ML-r²SCAN+rVV10 with HSE06 band edges gives monolayer α-In<sub>2</sub>Se<sub>3</sub> (tetrahedral In down)/IrTe<sub>2</sub> (remark: this method failed a lab check) an electron barrier height of 0.96 eV.
ML-r²SCAN+rVV10 with HSE06 band edges gives monolayer SnSe<sub>2</sub>/Au(100) (remark: this method failed a lab check) an electron barrier height of 0.03 eV.
ML-r²SCAN+rVV10 with HSE06 band edges predicts that monolayer ZrNCl/1T-TaS<sub>2</sub> (remark: this method failed a lab check) has an electron barrier height of 0.66 eV.
ML-r²SCAN+rVV10 with HSE06 band edges predicts that monolayer GaTe/Ni(100) (remark: this method failed a lab check) has an electron barrier height of 0.76 eV.
ML-r²SCAN+rVV10 with HSE06 band edges gives monolayer BiOI/Re(10-10) (remark: this method failed a lab check) an electron barrier height of -0.52 eV.
ML-r²SCAN+rVV10 with HSE06 band edges gives monolayer MoSe<sub>2</sub>/Bi(0001) (remark: this method failed a lab check) an electron barrier height of 0.30 eV.
ML-r²SCAN+rVV10 with HSE06 band edges predicts that monolayer HfS<sub>2</sub>/As(01-12) (remark: this method failed a lab check) has an electron barrier height of 0.25 eV.
ML-r²SCAN+rVV10 with HSE06 band edges gives monolayer MoSe<sub>2</sub>/Ir(111) (remark: this method failed a lab check) an electron barrier height of 0.90 eV.